Surrogate-model predictions

ML-HSE06 predicts that Mg on the Ga sublattice paired with Re on the Ga sublattice at nearest-neighbour distance in wurtzite GaN (remark: shallow levels aren't counted) has a location of ε(0/-1) above the valence band edge of 2.99 eV. ML-HSE06 predicts that Al on Hf's site next to B on Hf's site in m-HfO2 (remark: shallow levels aren't counted) has a transition level above valence band (+1/0) of 0.62 eV. ML-HSE06 predicts that the C-on-La substitution directly beside a single Ti atom replacing La in hexagonal La2O3 (remark: shallow levels aren't counted) has an energy of the -3/-4 transition above the valence band top of 4.27 eV. surrogate HSE06 gives the nearest-neighbour pair of the Sc_Si substitutional defect and the N monovacancy in β-Si3N4 (space group P63/m) a binding energy, neutral complex from neutral partners of 4.42 eV. estimated HSE06 gives the Ba_Zr-F_O pair in monoclinic ZrO2 (space group P21/c) a complex binding energy for total charge +2 of 0.42 eV. ML-estimated HSE06 gives the first-neighbour pair formed by a single La atom replacing Zr and one Ga atom in place of a host Hf atom in Hf0.5Zr0.5O2 in hafnia's polar orthorhombic form, with Hf and Zr in alternate (001) planes a neutral binding energy of 1.2 eV. ML-predicted r2SCAN predicts that Ge_int with charge -2 in BN (space group F-43m) (zinc-blende) has a long-range migration barrier of 2.36 eV. surrogate r2SCAN gives Ge_i carrying total charge 0 in bulk 2H-WS2 a migration barrier of 0.98 eV.